Machine-learning estimates for materials that may not exist.

ML-r2SCAN run on α-Ga2O3(0001) contacted by WNi4 finished: interfacial energy = 2.14 J/m^2
ML-r2SCAN run on ScPd3 on ZnS(110) finished: interfacial energy = 0.29 J/m^2
ML-r2SCAN run on O-terminated diamond(111) contacted by Hf2Ga finished: interfacial energy = -6.71 J/m^2
ML-r2SCAN run on InGaP2(110) contacted by aluminum finished: interfacial energy = 0.39 J/m^2
ML-r2SCAN run on InAlP2(110) contacted by Ti3Rh5 finished: interfacial energy = 0.49 J/m^2
ML-r2SCAN run on Li on GaN(0001) finished: interfacial energy = 0.24 J/m^2
ML-r2SCAN run on 4H-SiC(0001) contacted by Lu5Si3 finished: interfacial energy = 1.66 J/m^2
ML-r2SCAN run on zinc sulfide (001) contacted by IrGe finished: interfacial energy = 1.32 J/m^2
ML-r2SCAN run on AlGaSb2(110) contacted by WIr3 finished: interfacial energy = 0.89 J/m^2
ML-r2SCAN run on N-terminated diamond(100) contacted by yttrium monotelluride finished: interfacial energy = 1.82 J/m^2
ML-r2SCAN run on beryllium telluride (110) contacted by vanadium disilicide finished: interfacial energy = 1.74 J/m^2
ML-r2SCAN run on ScNiSi on 4H-SiC(0001) finished: interfacial energy = 1.74 J/m^2
ML-r2SCAN run on indium phosphide (100) contacted by VPt3 finished: interfacial energy = 0.32 J/m^2
ML-r2SCAN run on β-Ga2O3(010) contacted by barium monosilicide finished: interfacial energy = -0.93 J/m^2
ML-r2SCAN run on indium arsenide (110) contacted by ScGa2 finished: interfacial energy = 0.35 J/m^2
ML-r2SCAN run on Hf3Si2 on GaN(0001) finished: interfacial energy = -0.11 J/m^2